# A fitted model's guesses for materials that may not exist (not simulated directly)

ML-r2SCAN+rVV10 gives amorphous silicon boron oxynitride (Si0.81B0.19O0.487N0.945) (remark: a learned potential made the glass) a mean coordination of the cations of 3.81. ML-r2SCAN+rVV10 predicts that amorphous calcium silicon lanthanum oxide (Si/(Ca+Si+La) = 0.42, La/(Ca+Si+La) = 0.11) (remark: a learned potential made the glass) has a mean coordination of the cations of 5.36. ML-r2SCAN+rVV10 gives amorphous Ge33Ga27Mo22Sn18 oxide (remark: a learned potential made the glass) a mean coordination of the cations of 4.74. ML-r2SCAN+rVV10 gives amorphous Bi0.51Ta0.36Ge0.11Mg0.02O1.9 (remark: a learned potential made the glass) a mean coordination of the cations of 5.51.